| Formula | Symmetry | Functional | Longitudinal sound velocity [km s⁻¹] |
|---|---|---|---|
| rhombohedral Zn2Co4GaLa | R-3m | ML-DFT-r2SCAN | 4.4 |